Estimates, from a fitted model

For each compound: ML-estimated band-gap energy [eV]; ML-estimated volume per atom [Å³]; ML-estimated Young's modulus [GPa]; ML-estimated coefficient of thermal conductivity [W/(cm K)]
Nb5K3S14 1.2 24 42.8 0.0150
Na2PdSe2 1.2 23 34.3 0.0155
Hg2Co0.08Mo0.92O4 2.6 16.6 51 0.0174
Ce3Mn0.025Mg0.475SiS7 2.3 23 77 0.0118
Se8Sn3Tl2Zn 1.5 29 33.0 0.00486
PS3 2.9 25 19.2 0.0354
ZrGd4Mo2O14 3.2 13.0 140 0.0197
Ag2Nb2SrSe11 1.3 25 42.4 0.0077